ML estimates for materials that may not exist (not calculations):

We ran ML-r²SCAN with HSE06 band edges on Zr incorporated on the Sc sublattice in SrSc₂Te₄ (Pnma) (remark: further charges may be stable) and found that its transition level above valence band (0/-1) is 1.22 eV.